Within ML-r²SCAN, LaPb3 on α-Ga2O3(0001) is found to have an interface energy of -1.76 J/m². Within ML-r²SCAN, Sr2Cu(BO3)2 in P21/c is found to have a shear modulus of 36.8 GPa.